Estimates, from a fitted model

ML-estimated coefficient of linear thermal expansion [ppm/K]:
TeCr2O7 5.6
Sb0.96Bi0.04 13
BiLaO3 12
Ta2S5 12
SiGeBr₂O₉ 23
Cs₃Hg₄Br₁₁ 33
ZrYO₄ 9
Pd₀.₉₇Pt₀.₀₃ 12
rhombohedral Na₀.₉₉Fe₀.₇₃Ni₀.₂₇O₂ (R3̄m) 11
K₂Li₂ZnS₃ 24
Er₂OS₂ 10
Zr(TeO₄)₂ 4.9
NaCaGeF7 17
Hf₅O 7.9
BaIn₂GeS₆ 11
RbGaSi2O6 10
CaN 16
Pr₁.₂Sr₂.₅Ba₀.₂IrO₇.₃₅ 9
RbBeSb 20
Ba₂YGaO₅ 10
PrHO2 13
MnSn₂O₅ 7.1
Li₂Ho₂Ge₃ 15
Fe0.61Cr1.39O3 8
Cs₂Cd₄S₁₉Os₄ 15
EuGaP 14
Cs₂F 43
orthorhombic Y₂Te₃O₁₂ (Pbcn) 7.4
CaFe(PbO₃)₂ 10
In0.4O3Sc1.6 8
Sr₀.₁Pr₀.₉B₅.₈₇ 5.9
Ga6P 15